Machine-learning estimates for known or invented materials (not first-principles results).

Task: estimate the ML-DFT (r2SCAN) result for Mn5Si3 (P63/mcm).
Answer: direction-averaged coefficient of linear thermal expansion (CLTE) at 300 K 11.7 ppm/K

Q: What does ML-DFT (r2SCAN) give for MoC (P-6m2)?
A: The direction-averaged coefficient of linear thermal expansion (CLTE) at 300 K is 4.0 ppm/K.

Task: estimate the ML-r2SCAN, quasi-harmonic to first order result for SrPd2Al (P63/mmc).
Answer: direction-averaged linear expansion coefficient α_L(300 K) computed with the r2SCAN functional 14.2 ppm/K

Q: What does ML-r2SCAN, quasi-harmonic to first order give for GaLa2NaS5 (No. 36)?
A: The direction-averaged linear expansion coefficient α_L(300 K) computed with the r2SCAN functional is 14.3 ppm/K.

Q: What does ML-DFT (r2SCAN) give for Ba2ZnWO6 (Fm-3m)?
A: The direction-averaged coefficient of linear thermal expansion (CLTE) at 300 K is 11.8 ppm/K.

Task: estimate the ML-r2SCAN, quasi-harmonic to first order result for Sc3Pa2Sb5O22 (P21).
Answer: direction-averaged linear expansion coefficient α_L(300 K) computed with the r2SCAN functional 4.0 ppm/K

Q: What does ML-r2SCAN, quasi-harmonic to first order give for Mg32Te8Os30Pd2Rh3 (No. 146)?
A: The direction-averaged linear expansion coefficient α_L(300 K) computed with the r2SCAN functional is 8.5 ppm/K.

Q: What does ML-DFT (r2SCAN) give for Pt7Bi4V7Ti5 (No. 109)?
A: The direction-averaged coefficient of linear thermal expansion (CLTE) at 300 K is 8.6 ppm/K.